According to ML-r²SCAN, NbPtZn (Cmcm) has an elastic constant (C44) of 71.4 GPa. According to ML-r²SCAN, CaYCu2In4 (Amm2) has a universal anisotropy index of 0.50. At the ML-r²SCAN level, Ag$_{4}$Mn$_{3}$Pt (P4/mmm) shows an interband ε2 (3 eV) of 10.0. According to ML-r²SCAN, Ti2CrPdRh2Al2 (P-4m2) has a spin polarisation at Fermi level of -39 %. According to ML-r²SCAN, Sr$_{2}$ScNi (Imm2) has a Debye temperature of 187 K. At the ML-r²SCAN+rVV10 level, PtSeO (R-3m) shows a universal anisotropy index of 6.3. At the ML-r²SCAN level, CaLaCo$_{2}$Sb$_{2}$ (Imm2) shows an absorption of a small sphere in water (700 to 1350 nm) of 6.48 μm²/μm³. At the ML-r²SCAN+rVV10 level, AgCd2GaTe4 (I-42m) shows a predicted least direct gap with spin-orbit coupling of 0.79 eV. At the ML-r²SCAN+U level, ZnCrP2O7 (P-1) shows an elastic constant (C12) of 80 GPa. According to ML-r²SCAN, Y$_{2}$Pt$_{4}$SnSi$_{3}$ (P$\bar{4}$m2) has an interband ε2 (1.25 eV) of 17.1. At the ML-r²SCAN level, Sc$_{2}$CoNiAl$_{4}$ (Amm2) shows a bulk over shear modulus of 1.75. According to ML-r²SCAN, SrLaPt$_{2}$P$_{2}$ (P6$_{3}$/mmc) has an interband ε2 (0.75 eV) of 21.5.